ML estimates for possibly hypothetical materials (not calculations).

Task: estimate the ML-DFT-HSE06 result for Rh₄FeO [P4/mmm].
Answer: estimated band gap 0.0 eV

Q: What does ML-DFT-r2SCAN give for the (101̄1) surface plane of SnCuCo₁₆Tm₃La₃ [R3m]?
A: The surface formation energy is 1.4 J/m^2.

Task: estimate the ML model of the study of a defect (r2SCAN, against HSE06's band edges) result for Nb_{Zr} in zirconium tungstate [P2₁3] (remark: further charges may be stable).
Answer: ΔEf of the defect at midgap under optimal growth conditions for its formation 0.3 eV

Task: estimate the ML-DFT-r2SCAN result for Pd2Ge on GaN(0001).
Answer: interface energy 1.8 J/m^2

Task: estimate the ML-DFT-r2SCAN result for In₂Ca₃ [P4₂/mnm].
Answer: estimated band gap 0.0 eV

Task: estimate the ML model of the study of adsorption in HSE06+D4 (starting from r2SCAN's structures) result for the (011̄8) surface plane of GaPd₃Li₄ [R3m].
Answer: HSE06-D4 Ead of H -0.7 eV

Task: estimate the ML-r2SCAN with HSE06 band edges result for Sc_{Zr} in zirconium(IV) fluoride [P2₁/c] (in the growth limit that most favours this defect) (remark: further charges may be stable).
Answer: formation energy with the Fermi level at midgap -0.4 eV

Q: What does ML-r2SCAN+rVV10 give for a MoSi2-type TaNi₂ (110)/fcc Rh (100) stack (remark: this method failed a lab check)?
A: The interfacial work of separation is 5.5 J/m^2.

Q: What does ML-r2SCAN+rVV10 give for dilute B_{P} in elemental phosphorus [Cmce]?
A: The E_sol relative to the pure solute element is 0.9 eV.

Task: estimate the ML-r2SCAN+rVV10 result for Sn₁₃Ba₄Sb₇ [P2₁/m].
Answer: ΔHf -0.4 eV/atom

Task: estimate the ML model of a dielectric-dependent hybrid+SOC result for the β-(Al₀.₆₂₅Ga₀.₃₇₅)₂O₃/β-(Al₀.₂₅Ga₀.₇₅)₂O₃ heterojunction, coherently strained to (2̄01)-oriented β-Al₁.₂₅In₀.₅Ga₀.₂₅O₃ (remark: this method failed a lab check).
Answer: CBO (β-Al₀.₅Ga₁.₅O₃ relative to β-Al₁.₂₅Ga₀.₇₅O₃) -0.7 eV

Q: What does ML-DFT-r2SCAN give for glauberite sodium calcium sulfate (temperature: 300)?
A: The isotopically pure average lattice thermal conductivity at room temperature (r2SCAN, BTE) is 1.1 W m⁻¹ K⁻¹.